# Estimates from a network trained on simulations for possibly hypothetical materials (not calculations)

non-crystalline Ga13Si18Sb35Te28Se6 (at.%) by ML-r2SCAN+D3 (remark: a learned potential made the glass) => formation energy E_f -0.05 eV per atom
non-crystalline Ge20Sb5Te50Se25 (at.%) by ML-r2SCAN+D3 (remark: a learned potential made the glass) => formation energy E_f -0.02 eV per atom
non-crystalline Ge18Sb22Se50S10 (at.%) by ML-r2SCAN+D3 (remark: a learned potential made the glass) => formation energy E_f -0.18 eV per atom
non-crystalline As22Sb9Te11Se58 (at.%) by ML-r2SCAN+D3 (remark: a learned potential made the glass) => formation energy E_f -0.03 eV per atom
non-crystalline Ta4Sb12Se84 (at.%) by ML-r2SCAN+D3 (remark: a learned potential made the glass) => formation energy E_f -0.04 eV per atom
amorphous Sb21Ge11As6Te62 by ML-r2SCAN+D3 (remark: a learned potential made the glass) => formation energy E_f 0.03 eV per atom
amorphous Si76Mg19Ta5 oxide by ML-r2SCAN (remark: a learned potential made the glass) => formation energy E_f -2.91 eV per atom
amorphous Ge39Te57As4 by ML-r2SCAN+D3 (remark: a learned potential made the glass) => formation energy E_f 0.06 eV per atom
non-crystalline Si0.64Ti0.36O1.71N0.19 by ML-r2SCAN (remark: a learned potential made the glass) => formation energy E_f -2.73 eV per atom
amorphous As59Mg24La17 oxynitride with 24% N by ML-r2SCAN (remark: a learned potential made the glass) => formation energy E_f -2.06 eV per atom
non-crystalline Ga12Se77S11 (at.%) by ML-r2SCAN+D3 (remark: a learned potential made the glass) => formation energy E_f -0.09 eV per atom
non-crystalline Ge14Sb44Se42 (at.%) by ML-r2SCAN+D3 (remark: a learned potential made the glass) => formation energy E_f -0.08 eV per atom